{"formula": "interface of La0.5Y0.5InO3 with LaAl0.25Sc0.75O3, (001) orientation, at the in-plane lattice constant of BaTiO3", "xc": "an ML model of a dielectric-dependent hybrid + SOC", "remark": "this method failed a lab check", "valence band offset (La0.5Y0.5InO3 relative to LaAl0.25Sc0.75O3) [eV]": 0.1}
{"formula": "interface of KTaO3 with BaTi0.25Ge0.75O3, (001) orientation, at the in-plane lattice constant of SrTiO3", "xc": "an ML model of a dielectric-dependent hybrid + SOC", "remark": "this method failed a lab check", "valence band offset (KTaO3 relative to BaTi0.25Ge0.75O3) [eV]": -0.4}
{"formula": "interface of LaScO3 with Ba0.5Ca0.5Hf0.75Ge0.25O3, (001) orientation, at the in-plane lattice constant of Ba0.5Sr0.5Hf0.25Sn0.75O3", "xc": "an ML model of a dielectric-dependent hybrid + SOC", "remark": "this method failed a lab check", "valence band offset (LaScO3 relative to Ba0.5Ca0.5Hf0.75Ge0.25O3) [eV]": 0.5}
{"formula": "CaSnO3/NaSbO3 on KNbO3(001)", "xc": "an ML model of a dielectric-dependent hybrid + SOC", "remark": "this method failed a lab check", "valence band offset (CaSnO3 relative to NaSbO3) [eV]": -0.1}
{"formula": "interface of β-In0.5Ga1.5O3 with β-Ga2O3, (−201) orientation, at the in-plane lattice constant of β-In0.25Ga1.75O3", "xc": "an ML model of a dielectric-dependent hybrid + SOC", "remark": "this method failed a lab check", "valence band offset (β-In0.5Ga1.5O3 relative to β-Ga2O3) [eV]": 0.2}
{"formula": "interface of CaTiO3 with SrSnO3, (001) orientation, at the in-plane lattice constant of PbHf0.5Ge0.5O3", "xc": "an ML model of a dielectric-dependent hybrid + SOC", "remark": "this method failed a lab check", "valence band offset (CaTiO3 relative to SrSnO3) [eV]": 0.9}
{"formula": "interface of SrZr0.75Sn0.25O3 with AgNbO3, (001) orientation, at the in-plane lattice constant of KNbO3", "xc": "an ML model of a dielectric-dependent hybrid + SOC", "remark": "this method failed a lab check", "valence band offset (SrZr0.75Sn0.25O3 relative to AgNbO3) [eV]": -1.3}
{"formula": "interface of β-Al0.5In0.5GaO3 with β-Ga2O3, (010) orientation, at the in-plane lattice constant of β-Al0.25Ga1.75O3", "xc": "an ML model of a dielectric-dependent hybrid + SOC", "remark": "this method failed a lab check", "valence band offset (β-Al0.5In0.5GaO3 relative to β-Ga2O3) [eV]": 0.3}
{"formula": "interface of NaTa0.5Sb0.5O3 with CaZrO3, (001) orientation, at the in-plane lattice constant of SrTiO3", "xc": "an ML model of a dielectric-dependent hybrid + SOC", "remark": "this method failed a lab check", "valence band offset (NaTa0.5Sb0.5O3 relative to CaZrO3) [eV]": -0.3}
{"formula": "interface of NaTa0.25Sb0.75O3 with PbZr0.5Ti0.5O3, (001) orientation, at the in-plane lattice constant of PbZr0.5Ti0.5O3", "xc": "an ML model of a dielectric-dependent hybrid + SOC", "remark": "this method failed a lab check", "valence band offset (NaTa0.25Sb0.75O3 relative to PbZr0.5Ti0.5O3) [eV]": -1.4}
{"formula": "interface of La0.5Bi0.5Al0.75Sc0.25O3 with NaSbO3, (001) orientation, at the in-plane lattice constant of CaTiO3", "xc": "an ML model of a dielectric-dependent hybrid + SOC", "remark": "this method failed a lab check", "valence band offset (La0.5Bi0.5Al0.75Sc0.25O3 relative to NaSbO3) [eV]": 1.4}
{"formula": "interface of KNbO3 with Na0.5Ag0.5NbO3, (001) orientation, at the in-plane lattice constant of SrZr0.5Sn0.5O3", "xc": "an ML model of a dielectric-dependent hybrid + SOC", "remark": "this method failed a lab check", "valence band offset (KNbO3 relative to Na0.5Ag0.5NbO3) [eV]": -0.3}
{"formula": "interface of BaSnO3 with SrHf0.5Sn0.5O3, (001) orientation, at the in-plane lattice constant of PrScO3", "xc": "an ML model of a dielectric-dependent hybrid + SOC", "remark": "this method failed a lab check", "valence band offset (BaSnO3 relative to SrHf0.5Sn0.5O3) [eV]": 0.1}
{"formula": "interface of SrZrO3 with LaIn0.25Y0.75O3, (001) orientation, at the in-plane lattice constant of Ba0.5Pb0.5TiO3", "xc": "an ML model of a dielectric-dependent hybrid + SOC", "remark": "this method failed a lab check", "valence band offset (SrZrO3 relative to LaIn0.25Y0.75O3) [eV]": -0.5}
{"formula": "interface of β-Al0.5In0.25Ga1.25O3 with β-Al1.5In0.5O3, (001) orientation, at the in-plane lattice constant of β-Ga2O3", "xc": "an ML model of a dielectric-dependent hybrid + SOC", "remark": "this method failed a lab check", "valence band offset (β-Al0.5In0.25Ga1.25O3 relative to β-Al1.5In0.5O3) [eV]": 0.3}
{"formula": "YLuO3/SrZr0.25Ti0.75O3 on Y0.5Bi0.5ScO3(001)", "xc": "an ML model of a dielectric-dependent hybrid + SOC", "remark": "this method failed a lab check", "valence band offset (YLuO3 relative to SrZr0.25Ti0.75O3) [eV]": 0.4}
{"formula": "interface of β-AlIn0.5Ga0.5O3 with β-Al1.5In0.5O3, (−201) orientation, at the in-plane lattice constant of β-Al0.25Ga1.75O3", "xc": "an ML model of a dielectric-dependent hybrid + SOC", "remark": "this method failed a lab check", "valence band offset (β-AlIn0.5Ga0.5O3 relative to β-Al1.5In0.5O3) [eV]": 0.3}
{"formula": "Sr0.5Pb0.5SnO3/PbSnO3 on CaTiO3(001)", "xc": "an ML model of a dielectric-dependent hybrid + SOC", "remark": "this method failed a lab check", "valence band offset (Sr0.5Pb0.5SnO3 relative to PbSnO3) [eV]": 0.1}
{"formula": "interface of BaHf0.5Ge0.5O3 with Sr0.5Ca0.5ZrO3, (001) orientation, at the in-plane lattice constant of KNbO3", "xc": "an ML model of a dielectric-dependent hybrid + SOC", "remark": "this method failed a lab check", "valence band offset (BaHf0.5Ge0.5O3 relative to Sr0.5Ca0.5ZrO3) [eV]": 0.2}
{"formula": "interface of NaTa0.25Nb0.75O3 with La0.5Bi0.5Lu0.5Y0.5O3, (001) orientation, at the in-plane lattice constant of LaAl0.75Sc0.25O3", "xc": "an ML model of a dielectric-dependent hybrid + SOC", "remark": "this method failed a lab check", "valence band offset (NaTa0.25Nb0.75O3 relative to La0.5Bi0.5Lu0.5Y0.5O3) [eV]": -1.2}
{"formula": "interface of K0.5Na0.5NbO3 with SrTiO3, (001) orientation, at the in-plane lattice constant of GdScO3", "xc": "an ML model of a dielectric-dependent hybrid + SOC", "remark": "this method failed a lab check", "valence band offset (K0.5Na0.5NbO3 relative to SrTiO3) [eV]": -0.2}
{"formula": "interface of β-Al0.5In0.25Ga1.25O3 with β-Al0.75Ga1.25O3, (010) orientation, at the in-plane lattice constant of β-AlIn0.25Ga0.75O3", "xc": "an ML model of a dielectric-dependent hybrid + SOC", "remark": "this method failed a lab check", "valence band offset (β-Al0.5In0.25Ga1.25O3 relative to β-Al0.75Ga1.25O3) [eV]": 0.1}
{"formula": "interface of Ba0.5Pb0.5SnO3 with Ca0.5Pb0.5HfO3, (001) orientation, at the in-plane lattice constant of SrHfO3", "xc": "an ML model of a dielectric-dependent hybrid + SOC", "remark": "this method failed a lab check", "valence band offset (Ba0.5Pb0.5SnO3 relative to Ca0.5Pb0.5HfO3) [eV]": -1.0}
{"formula": "interface of PbTiO3 with AgTaO3, (001) orientation, at the in-plane lattice constant of NaTaO3", "xc": "an ML model of a dielectric-dependent hybrid + SOC", "remark": "this method failed a lab check", "valence band offset (PbTiO3 relative to AgTaO3) [eV]": 0.5}
{"formula": "interface of PbZr0.25Sn0.75O3 with BaZr0.75Hf0.25O3, (001) orientation, at the in-plane lattice constant of BaHf0.75Sn0.25O3", "xc": "an ML model of a dielectric-dependent hybrid + SOC", "remark": "this method failed a lab check", "valence band offset (PbZr0.25Sn0.75O3 relative to BaZr0.75Hf0.25O3) [eV]": 0.8}
{"formula": "interface of Ba0.5Pb0.5Zr0.5Sn0.5O3 with PbZrO3, (001) orientation, at the in-plane lattice constant of SrTiO3", "xc": "an ML model of a dielectric-dependent hybrid + SOC", "remark": "this method failed a lab check", "valence band offset (Ba0.5Pb0.5Zr0.5Sn0.5O3 relative to PbZrO3) [eV]": -0.5}
{"formula": "interface of PbGeO3 with LaAl0.25Ga0.75O3, (001) orientation, at the in-plane lattice constant of SrTiO3", "xc": "an ML model of a dielectric-dependent hybrid + SOC", "remark": "this method failed a lab check", "valence band offset (PbGeO3 relative to LaAl0.25Ga0.75O3) [eV]": 0.8}
{"formula": "interface of β-Ga2O3 with β-Al0.5In0.5GaO3, (−201) orientation, at the in-plane lattice constant of β-Al0.5Ga1.5O3", "xc": "an ML model of a dielectric-dependent hybrid + SOC", "remark": "this method failed a lab check", "valence band offset (β-Ga2O3 relative to β-Al0.5In0.5GaO3) [eV]": -0.4}
{"formula": "interface of BaSnO3 with LaGa0.25Sc0.75O3, (001) orientation, at the in-plane lattice constant of SrHfO3", "xc": "an ML model of a dielectric-dependent hybrid + SOC", "remark": "this method failed a lab check", "valence band offset (BaSnO3 relative to LaGa0.25Sc0.75O3) [eV]": -0.6}
{"formula": "β-Al0.75In0.5Ga0.75O3/β-Al0.5Ga1.5O3 on β-Al1.25In0.25Ga0.5O3(−201)", "xc": "an ML model of a dielectric-dependent hybrid + SOC", "remark": "this method failed a lab check", "valence band offset (β-Al0.75In0.5Ga0.75O3 relative to β-Al0.5Ga1.5O3) [eV]": 0.4}
{"formula": "interface of La0.5Y0.5Al0.25In0.75O3 with KTaO3, (001) orientation, at the in-plane lattice constant of LaScO3", "xc": "an ML model of a dielectric-dependent hybrid + SOC", "remark": "this method failed a lab check", "valence band offset (La0.5Y0.5Al0.25In0.75O3 relative to KTaO3) [eV]": 0.0}
{"formula": "interface of β-Al1.5Ga0.5O3 with β-Al1.5In0.5O3, (010) orientation, at the in-plane lattice constant of β-Ga2O3", "xc": "an ML model of a dielectric-dependent hybrid + SOC", "remark": "this method failed a lab check", "valence band offset (β-Al1.5Ga0.5O3 relative to β-Al1.5In0.5O3) [eV]": 0.1}